Estimates from a network trained on simulations for known or invented materials (not first-principles results)

With ML-r2SCAN+rVV10, we obtain for monoclinic TlMn<sub>3</sub>Sc<sub>3</sub>K<sub>2</sub>Se<sub>9</sub> (No. 15) (remark: without LO-TO splitting) a highest Γ-point phonon frequency of 279 cm⁻¹. With ML-HSEsol, we obtain for orthorhombic MgTh<sub>2</sub>S<sub>6</sub> (No. 51) (remark: without LO-TO splitting) a highest Γ-point phonon frequency of 447 cm⁻¹. Calculations on trigonal Hg<sub>3</sub>GeTe<sub>2</sub>F<sub>6</sub> (No. 164) with ML-r2SCAN+rVV10 (remark: without LO-TO splitting) yield a highest Γ-point phonon frequency of 529 cm⁻¹. Calculations on Ce3Mo2O8 (C2) with ML-r2SCAN+U (remark: without LO-TO splitting) yield a highest Γ-point phonon frequency of 645 cm⁻¹. With ML-r2SCAN+rVV10, we obtain for rhombohedral CSe (No. 166) (remark: without LO-TO splitting) a highest Γ-point phonon frequency of 1475 cm⁻¹. Calculations on tetragonal FeCeGe<sub>3</sub> (No. 107) with ML-DFT-r2SCAN (remark: without LO-TO splitting) yield a highest Γ-point phonon frequency of 283 cm⁻¹. Calculations on monoclinic YKC<sub>2</sub>O<sub>6</sub> (No. 15) with ML-DFT-r2SCAN (remark: without LO-TO splitting) yield a highest Γ-point phonon frequency of 1547 cm⁻¹. With ML-r2SCAN+rVV10, we obtain for orthorhombic Ag<sub>2</sub>CeS<sub>3</sub> (No. 65) (remark: without LO-TO splitting) a highest Γ-point phonon frequency of 302 cm⁻¹.